Machine-learning estimates for real and hypothetical materials:

[ML-r²SCAN] a-Hf–Al–Ta–O (18.1 at.% Hf, 10.6 at.% Al, 5.5 at.% Ta and 65.8 at.% O) (remark: a learned potential made the glass): static dielectric constant = 16
[ML-r²SCAN] a-In–Nb–O (19.5 at.% In, 14.7 at.% Nb and 65.9 at.% O) (remark: a learned potential made the glass): static dielectric constant = 19